CaSiO3 [P21/c], C on O's site / ML-hybrid DFT (HSE06) (remark: further charges may be stable) / (+/0) donor level above the valence band: 2.82 eV
CdZnTe2 [P-4m2, No. 115], Al-for-Zn substitution (Al_Zn) / ML-hybrid DFT (HSE06) (remark: further charges may be stable) / (+/0) donor level above the valence band: 1.82 eV
HgBeTe2 [Pna21, No. 33], Hg self-interstitial (Hg_i) / ML-r2SCAN with HSE06 band edges (remark: further charges may be stable) / (+/0) donor level above the valence band: 0.92 eV
YGa7N8 [Cm, No. 8], N vacancy (V_N) / ML-DD-RSH-CAM (remark: further charges may be stable) / (+/0) donor level above the valence band: 3.08 eV
LiSrLuS3 [C2/m, No. 12], Sr-on-Lu antisite defect (Sr_Lu) / ML-r2SCAN with HSE06 band edges (remark: further charges may be stable) / (+/0) donor level above the valence band: 0.15 eV
C3H12Ag2Br2N6S3 [P2/c], Si on N's site / ML-hybrid DFT (HSE06) (remark: further charges may be stable) / (+/0) donor level above the valence band: 1.23 eV
CaRh2O4 [Fm-3m], Ir on Rh's site / ML-hybrid DFT (HSE06) (remark: further charges may be stable) / (+/0) donor level above the valence band: 0.69 eV
SrGeP2 [C2/c, No. 15], Tl-for-Ge substitution (Tl_Ge) / ML-r2SCAN+rVV10 with HSE06 band edges (remark: further charges may be stable) / (+/0) donor level above the valence band: 0.33 eV
CeNbN3 [P21/m, No. 11], Nb vacancy (V_Nb) / ML-r2SCAN with HSE06 band edges (remark: further charges may be stable) / (+/0) donor level above the valence band: 1.50 eV
CeTi2O6 [C2/c, No. 15], In-for-Ce substitution (In_Ce) / ML-r2SCAN with HSE06 band edges (remark: further charges may be stable) / (+/0) donor level above the valence band: 0.81 eV
K3Y2ScO6 [C2/m, No. 12], O self-interstitial (O_i) / ML-r2SCAN with HSE06 band edges (remark: further charges may be stable) / (+/0) donor level above the valence band: 0.81 eV
Ca2AgBiS4 [Fmm2, No. 42], Sr-for-Ag substitution (Sr_Ag) / ML-r2SCAN with HSE06 band edges (remark: further charges may be stable) / (+/0) donor level above the valence band: 1.27 eV